Surrogate-model predictions

1. HfZrO4 [Pc], La on Zr's site next to Re on Hf's site, an ordered alloy: ML-HSE06 binding energy for La_Zr(-1) + Re_Hf(+3) → La_Zr–Re_Hf(+2) 0.72 eV
2. silicon, potassium replacing a silicon atom paired with a tin atom occupying a silicon site: surrogate HSE06 binding energy (positive if they attract) (K_Si(+2) + Sn_Si(0) → K_Si–Sn_Si(+2)) 0.45 eV